Surrogate-model predictions for possibly hypothetical materials

We ran ML-r²SCAN on Li₄FeUO₆ in No. 1 and found that its hole mass is 23.7 m₀.
When Fe(110)/ZnWO₄(010) (wolframite structure) is calculated with ML-r2SCAN+rVV10 (remark: this method failed a lab check), the separation work is 1.46 J m⁻².
We ran ML-HSE on SrNdYO₄ in No. 62 (remark: 4f levels left out) and found that its estimated bandgap is 4.94 eV.
When Bi4Ir2O11 in P-1 is calculated with ML-r²SCAN, the plasma frequency ωp is 1.23 eV.
We ran ML-r²SCAN on Sc₅RhPt₂ in No. 55 and found that its estimated bandgap is 0.00 eV.
When TiAl(101) on Sc2O3(110) (bixbyite structure) is calculated with ML-r2SCAN+rVV10 (remark: this method failed a lab check), the separation work is 1.49 J m⁻².
When bilayer MoTe₂Br₂ is calculated with ML-r2SCAN+rVV10 (remark: this method failed a lab check), the work of adhesion (Wad) is 0.243 J m⁻².
When the MgₓZn₁₋ₓO (x = 0.125)/In₀.₀₆₂₅Al₀.₅Ga₀.₄₃₇₅N interface (substrate: ZnO(0001)) is calculated with ML-HSE06 with spin–orbit coupling (remark: this method failed a lab check), the hole barrier from Mg₀.₁₂₅Zn₀.₈₇₅O into In₀.₀₆₂₅Al₀.₅Ga₀.₄₃₇₅N is 0.19 eV.
We ran ML-r2SCAN+D3 on non-crystalline Si₃₂Te₁₅Se₅₃ (remark: a learned potential made the glass) and found that its formation energy per atom (ΔEf) is -0.29 eV per atom.
When Hf₃ZrSc₃Zn₂₄Co₁₃ in No. 65 is calculated with ML-r²SCAN, the bulk modulus is 124 GPa.
We ran ML-r2SCAN+D3 on amorphous Ge27Ga14Se53S6 (remark: a learned potential made the glass) and found that its formation energy per atom (ΔEf) is -0.33 eV per atom.
We ran ML-r²SCAN on Bi-doped Ag at 550 K and found that its GB segregation free energy is -0.33 eV.
We ran ML-r²SCAN on Ca₃Ti deposited on amorphous ZrO₂ (remark: a learned potential made the glass) and found that its work of separation W_sep without relaxation is 3.68 J m⁻².
When Al₂Ir₅GeGa₂ in No. 183 is calculated with ML-r²SCAN, the shear modulus is 90 GPa.
We ran ML-r2SCAN+rVV10 with HSE06 band edges on Ba on Cs's site in CsNaTe in P4/nmm (remark: further charges may be stable) and found that its E(+1/0) - E_VBM is 2.84 eV.
We ran ML-r²SCAN on the AlGaSb₂(110)–HfIr₃ interface and found that its interfacial energy is 0.69 J m⁻².
We ran ML-r2SCAN+rVV10 on C15H15F3O in P21 and found that its average electron effective mass is 6.6 m₀.
We ran ML-r²SCAN on Li38Mn2FeN14 in Pc and found that its hole mass is 7.6 m₀.
We ran ML-r2SCAN+rVV10 on Cs₆Sr₃NbSb₅ in No. 51 and found that its estimated bandgap is 0.68 eV.
When BaBi₂O₄(302) in No. 62 is calculated with ML-r2SCAN+rVV10, the γ_surf is 0.50 J m⁻².
When amorphous Si7Ge6S73Te14 is calculated with ML-r2SCAN+rVV10 (remark: a learned potential made the glass), the density ρ is 2.77 g/cc.
When Ba₂BeH₆ in No. 147 (temperature: 300) is calculated with ML-r2SCAN+rVV10, the κL (avg., isotopically pure, 300 K, r2SCAN-BTE) is 4.8 W/(m·K).
We ran ML-HSE06 with spin–orbit coupling on the AlₓGa₁₋ₓAs (x = 0.375)/ZnₓCd₁₋ₓSe (x = 0.5625) interface (substrate: GaAs(001)) (remark: this method failed a lab check) and found that its hole barrier from Al₀.₃₇₅Ga₀.₆₂₅As into Zn₀.₅₆₂₅Cd₀.₄₃₇₅Se is 0.60 eV.
We ran ML-r2SCAN+rVV10 on the (021) surface of CsNaPtAs2 in Cmcm and found that its E_vac − E_VBM is 2.29 eV.